Calculated results with some random noise added

Task: estimate the approximate r²SCAN result for P migration by the interstitial mechanism in HfO2 (Pca21) (polar orthorhombic, charge +5).
Answer: migration energy along [0 0 1] 0.93 eV